Surrogate-model predictions for real and hypothetical materials (not simulated directly).

A (101) slab of NbCoO4 (P-1) was studied in ML-r²SCAN+U+rVV10, where its surface energy equals 1.36 J/m2.
Within ML-DFT-r2SCAN, a (021) slab of Sc2Si4O11 (C222_1) is found to have a surface energy of 1.21 J/m2.